Learned estimates of DFT results for possibly hypothetical materials (not calculations):

With ML-r²SCAN+rVV10, we obtain for amorphous Hf87In11Zr2 oxide (remark: a learned potential made the glass) an elastic modulus of 146 GPa.
With ML-r²SCAN+rVV10 with HSE06 band edges, we obtain for antimonene monolayer/ZrN(100) (remark: this method failed a lab check) a Schottky barrier height for electrons of 0.5 eV.
With ML-r²SCAN+rVV10 with HSE06 band edges, we obtain for Se on As's site in As2Se3 (C2/m) (remark: further charges may be stable) a trap level E$_{t}$ − E$_{v}$ (0/1−) of 0.6 eV.
With ML-r2SCAN, we obtain for a (010)-oriented surface of double perovskite Ca$_{2}$GaTaO$_{6}$ an IP of 6.6 eV.
With ML-r2SCAN, we obtain for a (201)-oriented surface of Nb$_{6}$SSb (Pm$\bar{3}$, no. 200) a WF of 3.9 eV.
Calculations on TiAu/amorphous Al$_{2}$O$_{3}$ with ML-r2SCAN (remark: a learned potential made the glass; this method failed a lab check) yield a metal gate effective work function of 4.1 eV.
Calculations on C2/m NbSb$_{2}$(20$\bar{1}$) on Pnma YCuS$_{2}$(100), fit 2 with ML-r²SCAN+rVV10 (remark: this method failed a lab check) yield an ideal work of separation of 0.5 J/m².
With ML-r²SCAN+U, we obtain for Li$_{2}$CrInO$_{4}$ (Pmmn, no. 59) (remark: without LO-TO splitting) a highest optical phonon frequency at Γ of 656 cm⁻¹.